a-Si₂₉.₃Mg₆O₆₄.₇
functional: ML-r2SCAN with HSE06's shift
remark: a learned potential made the glass; this method failed a lab check
n(633 nm): 1.496

a-Zn₁₅.₇W₁₁.₁Sn₈O₆₅.₂
functional: ML-r2SCAN with HSE06's shift
remark: a learned potential made the glass; this method failed a lab check
n(633 nm): 1.995

a-Hf₂₇.₆Ba₁₄.₉O₃₂.₂N₂₅.₃
functional: ML-r2SCAN with HSE06's shift
remark: a learned potential made the glass; this method failed a lab check
n(633 nm): 2.229

a-Sn₁₂.₇Ta₁₁.₂W₅.₆O₇₀.₄
functional: ML-r2SCAN with HSE06's shift
remark: a learned potential made the glass; this method failed a lab check
n(633 nm): 2.024

a-SiBC:H (46 at.% Si, 21 at.% B, 16 at.% C and 17 at.% H, mass density 2.463 g cm⁻³)
functional: ML-r2SCAN with HSE06's shift
remark: a learned potential made the glass; this method failed a lab check
n(633 nm): 3.49

amorphous Ta43Sn31Ga26 oxide
functional: ML-r2SCAN with HSE06's shift
remark: a learned potential made the glass; this method failed a lab check
n(633 nm): 2.020

amorphous Zn69Ga31 oxide
functional: ML-r2SCAN with HSE06's shift
remark: a learned potential made the glass; this method failed a lab check
n(633 nm): 1.985

amorphous Sn60As23Ta10Si7 oxide
functional: ML-r2SCAN with HSE06's shift
remark: a learned potential made the glass; this method failed a lab check
n(633 nm): 1.961

a-Si₂₄Ta₅.₉Al₃O₆₇.₂
functional: ML-r2SCAN with HSE06's shift
remark: a learned potential made the glass; this method failed a lab check
n(633 nm): 1.577

a-Ga₁₇.₆Zr₁₁.₁In₇.₃Ca₂.₃O₆₁.₈
functional: ML-r2SCAN with HSE06's shift
remark: a learned potential made the glass; this method failed a lab check
n(633 nm): 1.998

a-Ti₁₅.₄Nb₁₅.₄O₆₉.₂
functional: ML-r2SCAN with HSE06's shift
remark: a learned potential made the glass; this method failed a lab check
n(633 nm): 2.305

amorphous Zr78La22 oxynitride with 28% N
functional: ML-r2SCAN with HSE06's shift
remark: a learned potential made the glass; this method failed a lab check
n(633 nm): 2.378

amorphous In43Al41Si16 oxide
functional: ML-r2SCAN with HSE06's shift
remark: a learned potential made the glass; this method failed a lab check
n(633 nm): 1.816

a-Ti₂₂.₁Y₁₃.₅O₆₄.₄
functional: ML-r2SCAN with HSE06's shift
remark: a learned potential made the glass; this method failed a lab check
n(633 nm): 2.233

amorphous Si72Y14La10Zr4 oxynitride with 20% N
functional: ML-r2SCAN with HSE06's shift
remark: a learned potential made the glass; this method failed a lab check
n(633 nm): 1.764

a-Si₁₆Nb₁₄.₈O₆₉.₁
functional: ML-r2SCAN with HSE06's shift
remark: a learned potential made the glass; this method failed a lab check
n(633 nm): 1.775

a-Si₁₈.₈Al₁₈.₈O₅₆.₂N₆.₂
functional: ML-r2SCAN with HSE06's shift
remark: a learned potential made the glass; this method failed a lab check
n(633 nm): 1.621

amorphous Si66Ca25Zn9 oxynitride with 90% N
functional: ML-r2SCAN with HSE06's shift
remark: a learned potential made the glass; this method failed a lab check
n(633 nm): 2.037

amorphous Fe76Ba24 oxide
functional: ML-r2SCAN with HSE06's shift
remark: a learned potential made the glass; this method failed a lab check
n(633 nm): 1.937

a-Sn₁₉.₈In₁₁.₅Al₄.₇O₆₄
functional: ML-r2SCAN with HSE06's shift
remark: a learned potential made the glass; this method failed a lab check
n(633 nm): 2.044

amorphous Sn66Hf28Nb6 oxide
functional: ML-r2SCAN with HSE06's shift
remark: a learned potential made the glass; this method failed a lab check
n(633 nm): 2.065

a-Al₁₉Te₁₂.₄Ti₅.₁O₆₃.₅
functional: ML-r2SCAN with HSE06's shift
remark: a learned potential made the glass; this method failed a lab check
n(633 nm): 1.953

a-Si₂₀.₉Sr₆Mg₆Ti₄.₅O₆₂.₇
functional: ML-r2SCAN with HSE06's shift
remark: a learned potential made the glass; this method failed a lab check
n(633 nm): 1.653

a-Ta₁₅.₁Al₁₂.₂Hf₃.₆Zr₂O₆₇.₂
functional: ML-r2SCAN with HSE06's shift
remark: a learned potential made the glass; this method failed a lab check
n(633 nm): 1.975